Machine-learned estimates follow: all values approximate what the named method would give, and none is a calculation or measurement. Some random noise has been added.

Here the dopant segregation energy for the Sc_i defect at the interface of Ta2C (relaxed from COD 8101059) on Si(001) (remark: an idealized interface) is given by ML-estimated r2SCAN as about -2.72 eV.
The ML-estimated r2SCAN prediction for the dopant segregation energy (positive if the dopant prefers the semiconductor interior to every interface site) of one S atom in an interstitial position at the interface that Si(110) forms with AuZn (remark: an idealized interface) is about -1.49 eV.
The short answer is that the ML-estimated r2SCAN minimum segregation energy (interface minus semiconductor interior, at the most favourable site) for a single O interstitial at the Ru (hcp)/Ge(110) interface (remark: an idealized interface) is -0.7 eV.
The ML-estimated r2SCAN data give the solute segregation energy (energy with the dopant at its preferred interface site less that with it in the semiconductor) for Hf at an interstitial site at the boundary between Si(001) and a film of amorphous Sc0.9Hf0.1O1.55 (remark: an idealized interface; a learned potential made the glass) as about -1.51 eV.
Our ML-estimated HSE06 estimate of the complex binding energy (sum of the two neutral formation energies minus that of the neutral pair) for interstitial Li next to In on the Ge sublattice in germanium is about 1.1 eV.
